Ga2AsSb(110)/PtSb interface / ML-DFT-r2SCAN / interface energy 0.36 J/m²
Fe3GeV5 (No. 156), (0001) surface / ML-RPBE / adsorption energy of H by RPBE -0.69 eV